ML-DFT (r2SCAN) predicts that Y<sub>8</sub>Hf<sub>3</sub>Fe<sub>2</sub>B<sub>4</sub>Rh<sub>7</sub> (P-3m1) has a σ<sub>abs</sub>/V for a small spherical nanoparticle in water at λ = 400–700 nm of 15.7 μm²/μm³.